Predictions of a model fitted to DFT for known or invented materials (not first-principles results):

BaMnAl3 (I4mm)
functional: ML-r2SCAN
interband contribution to ε2 at 5 eV: 6.04

Ni₆Fe₅Ge (Immm)
functional: ML-r2SCAN
slope of ln(magnetic moment) vs. ln(volume): 0.58